Estimates from a network trained on simulations for materials that may not exist (not calculations):

## strontium magnesium iridium oxide Sr₂MgIrO₆ (Fm3̄m, #225)
ML-r²SCAN results
static dielectric constant κ: 21.2